Ta3In on amorphous Al2O3 by ML-r2SCAN meta-GGA (remark: a learned potential made the glass; this method failed a lab check) → effective work function 4.0 eV
ordered Sr₀.₅Ca₁.₅MgWSe₆ (No. 2) by ML-r2SCAN meta-GGA → high-frequency dielectric constant ε∞ 7.3